Surrogate-model predictions

tetragonal Ca2ZnN2(001)/trigonal SrMg2As2(10-11) junction by estimated r²SCAN+rVV10 => W_sep 0.78 J/m2